Output of a DFT surrogate for real and hypothetical materials (not simulated directly):

Crystal, Symmetry, System, Theory, Remark, Result
orthorhombic LaGe(010) slab, "Cmcm, No. 63", -, ML-r²SCAN, -, adsorption energy of NH2 by r2SCAN -1.2 eV
cubic Mn, "P4132, No. 213", dilute limit of Mo doping, ML-r²SCAN, -, heat of solution from its element 0.3 eV
trigonal ScVSnF6, "P3m1, No. 156", -, ML-r²SCAN+rVV10, -, shear modulus 17 GPa
AgZnPO4, P21/c, "Al on Zn's site, in the growth that favours it most", ML-r²SCAN with HSE06 band edges, further charges may be stable, formation energy with Fermi level in mid gap 0.9 eV